| Crystal | Symmetry | System | Method | Remark | Result |
|---|---|---|---|---|---|
| a-As13Ge11Sb8Se68 | - | - | an ML model of a learned potential | - | mass density 4.32 g/cm^3 |
| GaPO4(103) surface | I-4 | from the bulk band edges | ML-DFT (r2SCAN) | - | E_vac − E_VBM 9.72 eV |
| HfFe6Ag | P4/mmm | - | ML-DFT (r2SCAN) | - | estimated band gap 0.00 eV |
| Y2ZrS4(010) surface | Cmmm | - | ML-r²SCAN+rVV10 | - | WF 3.57 eV |
| amorphous Al2O3/largely disordered AlPt interface, with 2 interfacial O atoms per nm² | - | - | ML-DFT (r2SCAN) | a learned potential made the glass; this method failed a lab check | effective work function (EWF) 4.37 eV |
| Mg4NbPd5 | P4/mmm | - | ML-DFT (r2SCAN) | - | compression modulus 115 GPa |
| Fe2C2Ag3H3F5 | C2/c | - | ML-DFT (r2SCAN) | - | estimated band gap 0.05 eV |
| Bi | R-3m | Cu in dilute solid solution | ML-r²SCAN+rVV10 | - | heat of solution ΔH_sol from the pure element 1.65 eV |
| Mo6P5Te2 | P1 | - | ML-DFT (PBEsol) | - | shear modulus of elasticity 75 GPa |
| YAuSi | P-3m1 | - | ML-DFT (r2SCAN) | - | ρ(300 K) 50 μΩ·cm |
| CaInGaS4(010) surface | Cmcm | from the bulk band edges | ML-DFT (r2SCAN) | - | E_vac − E_VBM 6.97 eV |
| Os(0001)–1L ZrSe2 interface | - | - | ML-r²SCAN+rVV10 | - | unrelaxed work of separation W_sep 1.47 J/m2 |
| In0.25Ga0.75As0.0625Sb0.9375/AlAs0.3125P0.625Sb0.0625 on In0.1875Ga0.8125As(001) | - | - | ML-HSE06 with spin–orbit coupling | this method failed a lab check | conduction-band edge of the second layer above that of the first layer -0.26 eV |
| Ag2F(01-11)/ScBO3(10-14) interface | - | - | ML-r²SCAN+rVV10 | this method failed a lab check | ideal work of separation (W_sep) 1.01 J/m2 |
| InxAl1−xAs (x = 0.0625)/Si1−xGex (x = 0.03125) heterojunction, strained to GaAs (001) | - | - | ML-HSE06 with spin–orbit coupling | this method failed a lab check | valence-band edge of the first layer above that of the second layer -0.41 eV |
| MgIn2GeN4 | I-42m | diffusion of interstitial magnesium, ion charge: 2, path: the easiest | ML-HSE06 on a learned potential's paths | - | diffusion energy barrier 1.84 eV |
| Lu2Te3 | Fddd | neutral Te vacancy, Te-rich | ML-r²SCAN+rVV10 | - | E_f 3.96 eV |
| Ge(111)/SnO2(110) | - | - | ML-r²SCAN+rVV10 with HSE06 band edges | - | valence-band edge of the film above that of the substrate 3.11 eV |
| SrBiO3 | P-62m | - | ML-DFT (r2SCAN) | - | compression modulus 107 GPa |
| amorphous Ga75Al13Zr7Si5 oxide | - | - | ML-r²SCAN+rVV10 | a learned potential made the glass | mass density 4.83 g/cm^3 |
| a-Ge12Te65Se23 | - | - | ML-r²SCAN+rVV10 | a learned potential made the glass | mass density 5.26 g/cm^3 |
| VTe2–1L PbI2 interface | - | - | ML-r²SCAN+rVV10 | - | unrelaxed work of separation W_sep 0.20 J/m2 |
| Al3GaCo6Te12As2 | Pccm | - | ML-r²SCAN+rVV10 | without LO-TO splitting | maximum zone-center phonon frequency (no LO-TO splitting) 361 cm⁻¹ |
| Sn3Ge6O9P4 | P3 | - | ML-DFT (r2SCAN) | - | estimated band gap 2.15 eV |
| MgZr6Mn2S11 | P-31c | - | ML-r²SCAN, quasi-harmonic to first order | - | average linear CTE at 300 K (r2SCAN) 12.4 ×10⁻⁶ K⁻¹ |
| amorphous Si51Ge40Fe9 oxide | - | - | ML-r²SCAN with HSE06's shift | a learned potential made the glass; this method failed a lab check | estimated Tauc gap energy ET 5.40 eV |
| MgCuNiO3 | P3m1 | - | ML-hybrid DFT (HSE06) | - | ε(0) 12.4 |
| CsSc2PaS4(11-20) surface | P-6m2 | - | ML-r²SCAN+rVV10 | - | WF 2.67 eV |
| SrCa2LaPt | C2/m | - | ML-DFT (r2SCAN) | - | bare plasma frequency ωpl 2.06 eV |
| KTlReF6 | P-31c | missing fluorine atom (v(F)) | ML-hybrid DFT (HSE06) | further charges may be stable | (+/0) thermodynamic transition level above the valence band edge 1.64 eV |
| Cu2HgO4 | P42/mmc | - | ML-DFT (r2SCAN) | - | mean linear CTE at 300 K 7.7 ×10⁻⁶ K⁻¹ |